β-Al0.75Ga1.25O3/β-AlGaO3 on β-Al0.5In0.25Ga1.25O3(010) by an ML model of a dielectric-dependent hybrid with spin–orbit coupling (remark: this method failed a lab check) => valence band lineup (β-Al$_{0.75}$Ga$_{1.25}$O$_3$ measured from β-AlGaO$_3$) 0.03 eV
β-Al$_{1.5}$Ga$_{0.5}$O$_3$/β-Al$_{0.5}$In$_{0.5}$GaO$_3$ interface on β-Al$_{0.25}$In$_{0.25}$Ga$_{1.5}$O$_3$(−201) by an ML model of a dielectric-dependent hybrid with spin–orbit coupling (remark: this method failed a lab check) => valence band lineup (β-Al$_{1.5}$Ga$_{0.5}$O$_3$ measured from β-Al$_{0.5}$In$_{0.5}$GaO$_3$) -0.68 eV
β-Al$_{1.5}$Ga$_{0.5}$O$_3$/β-Al$_{0.75}$Ga$_{1.25}$O$_3$ interface on β-Ga$_2$O$_3$(010) by an ML model of a dielectric-dependent hybrid with spin–orbit coupling (remark: this method failed a lab check) => valence band lineup (β-Al$_{1.5}$Ga$_{0.5}$O$_3$ measured from β-Al$_{0.75}$Ga$_{1.25}$O$_3$) -0.15 eV
β-Al$_{0.25}$In$_{0.5}$Ga$_{1.25}$O$_3$/β-Ga$_2$O$_3$ interface on β-Al$_{0.5}$In$_{0.5}$GaO$_3$(001) by an ML model of a dielectric-dependent hybrid with spin–orbit coupling (remark: this method failed a lab check) => valence band lineup (β-Al$_{0.25}$In$_{0.5}$Ga$_{1.25}$O$_3$ measured from β-Ga$_2$O$_3$) 0.08 eV
β-Al1.5Ga0.5O3/β-Al0.75In0.5Ga0.75O3 on β-Al0.75Ga1.25O3(010) by an ML model of a dielectric-dependent hybrid with spin–orbit coupling (remark: this method failed a lab check) => valence band lineup (β-Al$_{1.5}$Ga$_{0.5}$O$_3$ measured from β-Al$_{0.75}$In$_{0.5}$Ga$_{0.75}$O$_3$) -0.24 eV
LaScO$_3$/K$_{0.5}$Na$_{0.5}$SbO$_3$ interface on Sr$_{0.5}$Ca$_{0.5}$TiO$_3$(001) by an ML model of a dielectric-dependent hybrid with spin–orbit coupling (remark: this method failed a lab check) => valence band lineup (LaScO$_3$ measured from K$_{0.5}$Na$_{0.5}$SbO$_3$) 0.86 eV
NaTaO$_3$/KTa$_{0.5}$Nb$_{0.5}$O$_3$ interface on SrTiO$_3$(001) by an ML model of a dielectric-dependent hybrid with spin–orbit coupling (remark: this method failed a lab check) => valence band lineup (NaTaO$_3$ measured from KTa$_{0.5}$Nb$_{0.5}$O$_3$) -0.21 eV
KTaO$_3$/LaAl$_{0.5}$Sc$_{0.5}$O$_3$ interface on AgTaO$_3$(001) by an ML model of a dielectric-dependent hybrid with spin–orbit coupling (remark: this method failed a lab check) => valence band lineup (KTaO$_3$ measured from LaAl$_{0.5}$Sc$_{0.5}$O$_3$) -0.14 eV